Values estimated by a neural network for known or invented materials.

amorphous Zr79N13W8 was studied in ML-r2SCAN (remark: a learned potential made the glass), where its E_form equals -0.31 eV atom⁻¹. Within ML-r2SCAN+rVV10, non-crystalline PbAsTe (atomic ratio Pb:As:Te = 27:34:39) (remark: a learned potential made the glass) is found to have an E_form of -0.06 eV atom⁻¹. amorphous Ge55Si9Te36 was studied in ML-r2SCAN+rVV10 (remark: a learned potential made the glass), where its E_form equals 0.11 eV atom⁻¹. amorphous Ca57H43 at 2.042 g/cm³ was studied in ML-r2SCAN+rVV10 (remark: a learned potential made the glass), where its E_form equals -0.50 eV atom⁻¹. non-crystalline GeSiAsP (atomic ratio Ge:Si:As:P = 46:18:29:7) was studied in ML-r2SCAN+rVV10 (remark: a learned potential made the glass), where its E_form equals 0.08 eV atom⁻¹. Within ML-r2SCAN+rVV10, non-crystalline GaAgGeSe (atomic ratio Ga:Ag:Ge:Se = 19:12:8:61) (remark: a learned potential made the glass) is found to have an E_form of -0.31 eV atom⁻¹. Within ML-r2SCAN+rVV10, amorphous Zn75In16Sn9 oxide (remark: a learned potential made the glass) is found to have an E_form of -1.61 eV atom⁻¹. Within ML-r2SCAN, a-CuZr (atomic ratio Cu:Zr = 69:31) (remark: a learned potential made the glass) is found to have an E_form of -0.06 eV atom⁻¹.